Calculated results with some random noise added

Within approximate HSE06, the Sc_Hf-Li_i pair in monoclinic HfO2 (remark: some electrons of Sc_Hf–Li_i(-1) may be the host's own; some electrons of Li_i(-1) may be the host's own) is found to have a binding energy evaluated at the conduction band's bottom of 0.1 eV.
A nearest-neighbor pair of Cl at an O site and Cl at an O site in α-Al2O3 was studied in approximate HSE06 (remark: the host may rearrange around Cl_O(-1)), where its binding energy (positive if they attract) (Fermi level at the conduction band's bottom) equals 0.91 eV.